Rough figures, taken from calculations and perturbed at random

Ag at a substitutional site in c-Si was studied in approximate HSE06 hybrid DFT, where its donor level (0/1+) above E_v equals 0.75 eV.

Al on Hf's site next to Ta on Hf's site in monoclinic HfO2 [P21/c] was studied in approximate HSE06 hybrid DFT (remark: the host may rearrange around Al_Hf–Ta_Hf(+2)), where its double donor level (1+/2+) above E_v equals -0.14 eV.

A Ca-for-Al substitution paired with a Ge-for-Al substitution in sapphire (Al2O3) was studied in approximate HSE06 hybrid DFT, where its transition level (2−/0) above E_v equals 5.9 eV.